Estimates, from a fitted model

Columns: ML-estimated α_L [10⁻⁶/K]; ML-estimated characteristic Debye temperature [K]; ML-estimated atomic volume [Å³]; ML-estimated modulus of compression [GPa]; ML-estimated thermal conductivity λ [W/(cm K)]
MgBIr, 9.1, 369, 12.7, 176, 0.148
K4O3, 28.7, 287, 20, 34.7, 0.0196
Ti0.86Ta0.14, 8.4, 305, 17.6, 109, 0.144
Lu4Si3O12, 4.6, 454, 12.5, 158, 0.060
SnIn2BaS6, 11.8, 229, 25, 37.5, 0.0084
Fe0.24B5.76O, 5.8, 1228, 7.4, 233, 0.421
TeSiO4, 10.8, 402, 13.1, 54, 0.0317
Sc2BaGeS6, 11.7, 307, 23, 52, 0.0126
SmScTe0.24O2.76 [Pnma, #62], 8.9, 436, 14.3, 147, 0.0263
Hf2SN, 7.9, 408, 14.3, 211, 0.296
ZnTi3Se, 11.6, 367, 16.5, 116, 0.051
Ba7Ge3TeSe12, 15.1, 183, 31, 31.3, 0.0068
Re2Sr2O7, 8.2, 431, 12.8, 169, 0.058
Mg0.99Fe0.01SiO3, 8.4, 843, 9.8, 161, 0.092
CdLiBF6, 18.4, 311, 11.9, 40.7, 0.0214
SrSiNi4, 12.9, 364, 14.6, 122, 0.219